1. TmMg2 (Fd-3m), (100) surface: ML-DFT-r2SCAN electron work function 3.39 eV
2. Mg5Ga2 on c-BN(001): ML-r2SCAN with HSE06 band edges (remark: this method failed a lab check) Schottky barrier height for electrons 3.02 eV
3. a-Al-Si-Hf-O (cation ratio Al:Si:Hf = 84:9:7): ML-r2SCAN+rVV10 (remark: a learned potential made the glass) Young modulus 152 GPa
4. MgZnLa$_4$Ge$_2$H$_8$ (Pc): ML-r2SCANh high-frequency dielectric constant 11.4
5. AuIn2 on InAlAs2(110): ML-DFT-r2SCAN interfacial energy σ 0.71 J/m2
6. La$_5$PtAg$_4$ (P4/mmm): ML-DFT-r2SCAN estimated E$_{gap}$ 0.00 eV
7. BiCo$_2$GaO$_5$ (Pca2$_1$): ML-r2SCAN and HSE06 static k value 16.1
8. LaGdGePb (F$\bar{4}$3m), germanium–lead anti-site defect pair, charge: 0: ML-DFT-r2SCAN formation energy of a close antisite pair 0.00 eV